formula; symmetry; theory; result
MnGaO₃; C2/m; ML-r2SCAN; bulk modulus B 148 GPa
Si₂₂Se₇₈ glass; -; an ML model of a learned potential; specific mass 3.39 g/cm³